ML estimates

At the ML-DFT-r2SCAN level, a dilute Mo solute in alpha-Cr shows a heat of solution ΔH_sol from the pure element of 0.6 eV.